Properties predicted by machine learning for possibly hypothetical materials (not first-principles results)

| Crystal | Symmetry | Method | Remark | Result |
|---|---|---|---|---|
| amorphous Zn0.73Ge0.21In0.06Ox | - | ML-DFT (r2SCAN) | a learned potential made the glass | εs 12 |
| Ca2Pt6InB | I4mm | ML-DFT (r2SCAN) | - | bulk modulus 144 GPa |